Surrogate-model predictions

{"compound": "hexagonal YCu5(0001)/trigonal CaI2(0001) interface", "method": "estimated r²SCAN+rVV10", "remark": "this method failed a lab check: work of separation", "work of separation [J/m²]": 0.3}
{"compound": "orthorhombic YSi(010)/tetragonal WSi2(101) interface", "method": "estimated r²SCAN+rVV10", "work of separation [J/m²]": 2.79}
{"compound": "Fm-3m Co(100) on R-3m Ba3Nb2O8(01-12)", "method": "estimated r²SCAN+rVV10", "remark": "this method failed a lab check: work of separation", "work of separation [J/m²]": 0.7}
{"compound": "cubic Pd13Te3(100)/tetragonal PdS(001) interface", "method": "estimated r²SCAN+rVV10", "remark": "this method failed a lab check: work of separation", "work of separation [J/m²]": 2.26}
{"compound": "cubic NiAl(110)/tetragonal Ta2B(001) interface", "method": "estimated r²SCAN+rVV10", "work of separation [J/m²]": 3.95}
{"compound": "tetragonal Zr5Te4(110)/cubic RuSi(110) interface", "method": "estimated r²SCAN+rVV10", "remark": "this method failed a lab check: work of separation", "work of separation [J/m²]": 1.54}
{"compound": "cubic Nb3Sn(100)/hexagonal Tb(10-10) interface", "method": "estimated r²SCAN+rVV10", "work of separation [J/m²]": 2.91}
{"compound": "hexagonal Tb(10-10)/cubic SrPd2(100) interface", "method": "estimated r²SCAN+rVV10", "work of separation [J/m²]": 2.9}
{"compound": "cubic CsAu(110)/trigonal SrMg2Bi2(0001) interface", "method": "estimated r²SCAN+rVV10", "work of separation [J/m²]": 0.66}
{"compound": "cubic MgSe(100)/tetragonal BaMoO4(112) interface", "method": "estimated r²SCAN+rVV10", "work of separation [J/m²]": 0.72}
{"compound": "tetragonal Ag2BaGeS4(100)/hexagonal SrIn2P2(0001) interface", "method": "estimated r²SCAN+rVV10", "work of separation [J/m²]": 1.25}
{"compound": "rhombohedral Tl2O(0001)/hexagonal InN(0001)A interface", "method": "estimated r²SCAN+rVV10", "work of separation [J/m²]": 1.2}